Estimates from a network trained on simulations (not calculations)

ML-DFT-HSE06 run on Mg3Zn4Te6PtS2 (space group I-42d, #122) finished: high-frequency dielectric constant ε_∞ = 6.87
ML-DFT-r2SCAN run on ZrCuAs2 (space group P4/nmm, #129) finished: bulk modulus B_0 = 123 GPa
ML-DFT-r2SCAN run on Ca2In/AlP (001) contact finished: specific interfacial energy = -0.41 J m⁻²
ML-DFT-r2SCAN run on Al7S10 (space group R32, #155), V(S)^×, sulfur chemical potential at its upper limit finished: energy of formation = 2.94 eV
an ML model of a learned potential run on glassy silicon aluminum yttrium oxide (Al/(Si+Al+Y) = 0.2, Y/(Si+Al+Y) = 0.11) finished: density (d) = 2.59 g/cc
ML-DFT-r2SCAN run on Ca2HfGa6O12 (space group P21) finished: r2SCAN electronic dielectric constant = 3.98
an ML model of a dielectric-dependent hybrid + spin-orbit coupling run on SrZrO3/Sr0.5Pb0.5Sn0.75Ti0.25O3 heterostructure, pseudomorphic on PrScO3(001) (remark: this method failed a lab check) finished: valence band offset (SrZrO3 relative to Sr0.5Pb0.5Sn0.75Ti0.25O3) = -1.11 eV
ML-DFT-r2SCAN run on SrMgCd4 (space group P6/mmm, #191) finished: bulk modulus B_0 = 40.0 GPa
ML-r2SCAN+rVV10 with HSE06 band edges run on ZnAl2Te4 (space group I-4), Mg on Al's site, in the growth that favours it most (remark: further charges may be stable) finished: E_form (E_F at midgap) = 0.14 eV
ML-DFT-r2SCAN run on Ca6TiCu2Au9 (space group I-4m2, #119) finished: unscreened plasma frequency = 3.46 eV
ML-DFT-r2SCAN run on Ni3Sn on amorphous Al2O3 (remark: a learned potential made the glass) finished: unrelaxed work of adhesion = 0.65 J m⁻²
ML-r2SCAN+rVV10 run on GaPO4 (10-12) [P3_121]/Ca4P2O (001) [I4/mmm] interface (remark: this method failed a lab check) finished: work of separation = 1.92 J m⁻²